Crystal	Space group	Method	Remark	Result
amorphous Zr60Pb40 oxide	-	ML-r2SCAN+rVV10	a learned potential made the glass	Young's modulus 67 GPa
Sr3BP3O12	Ibca	ML-r2SCAN	without LO-TO splitting	highest zone-center phonon frequency 1260 cm⁻¹